Estimates for ideal, clean interfaces

film of Fe(110) on MoO3(100) (molybdite type)
functional: ML-r2SCAN+rVV10
remark: this method failed a lab check: a work of adhesion's change between two substrates
work of separation: 1.68 J/m²

Pnma TiSi(210) on P42/mnm MnF2(100)
functional: ML-r2SCAN+rVV10
remark: this method failed a lab check: work of separation
work of separation: 1.06 J/m²

Pm-3m NdCd(110) on Pnma Ni2Si(100)
functional: ML-r2SCAN+rVV10
work of separation: 3.14 J/m²

R-3m YOF(0001) on P2/c LuTaO4(010)
functional: ML-r2SCAN+rVV10
work of separation: 1.15 J/m²

TaN(10-10) (P-6m2) grown on tetragonal TiAl(001)
functional: ML-r2SCAN+rVV10
work of separation: 5.41 J/m²

tetragonal Ta4N5(001) grown on cubic YPd3(111)
functional: ML-r2SCAN+rVV10
work of separation: 2.49 J/m²

hexagonal Cd(10-11) grown on cubic ScAl3(100)
functional: ML-r2SCAN+rVV10
work of separation: 1.7 J/m²

hexagonal YB2(10-10) grown on trigonal ZrTe2(0001)
functional: ML-r2SCAN+rVV10
work of separation: 1.72 J/m²

trigonal Ta2C(0001) grown on cubic Cu3Au(111)
functional: ML-r2SCAN+rVV10
work of separation: 4.23 J/m²

R-3m B(01-12) on P4/nmm LiOH(001)
functional: ML-r2SCAN+rVV10
work of separation: 1.26 J/m²

cubic CoAl(111) grown on cubic Tl2PtCl6(111)
functional: ML-r2SCAN+rVV10
remark: this method failed a lab check: work of separation
work of separation: 1.49 J/m²

Fm-3m Th(111) on P63/mmc Dy(0001)
functional: ML-r2SCAN+rVV10
work of separation: 2.45 J/m²

rhombohedral RbLuS2(10-14) grown on tetragonal MgTa2O6(101)
functional: ML-r2SCAN+rVV10
work of separation: 0.95 J/m²

Im-3m Ta(100) on Fm-3m Co(111)
functional: ML-r2SCAN+rVV10
work of separation: 4.26 J/m²

cubic Ir(100) grown on hexagonal Ti5Si3(10-10)
functional: ML-r2SCAN+rVV10
work of separation: 6.11 J/m²

CuZn(110) on MoB2(10−14) (rhombohedral MoB2 structure)
functional: ML-r2SCAN+rVV10
remark: this method has passed no lab check, and failed one on pairs that react
work of separation: 2.9 J/m²

hexagonal V2GaC(0001) grown on cubic Ti2C(100)
functional: ML-r2SCAN+rVV10
work of separation: 4.07 J/m²

rhombohedral LiPb(01-12) grown on cubic V3Sb(110)
functional: ML-r2SCAN+rVV10
work of separation: 2.71 J/m²

P63/mmc Ru(10-10) on R-3m Bi2Se3(0001)
functional: ML-r2SCAN+rVV10
remark: this method failed a lab check: work of separation
work of separation: 1.76 J/m²

cubic Rh2P(110) grown on orthorhombic MoO3(100)
functional: ML-r2SCAN+rVV10
remark: this method failed a lab check: work of separation
work of separation: 0.98 J/m²

hexagonal Co(10-11) grown on monoclinic MgV2O6(001)
functional: ML-r2SCAN+rVV10
remark: this method failed a lab check: work of separation
work of separation: 1.53 J/m²

orthorhombic Bi2S3(100) grown on cubic GaP(110)
functional: ML-r2SCAN+rVV10
work of separation: 0.49 J/m²

TaN(11-20) (P-62m) grown on tetragonal CoGa3(001)
functional: ML-r2SCAN+rVV10
work of separation: 2.37 J/m²

hexagonal ZrTe(10-10) grown on cubic ZnSe(100)
functional: ML-r2SCAN+rVV10
remark: this method failed a lab check: work of separation
work of separation: 0.32 J/m²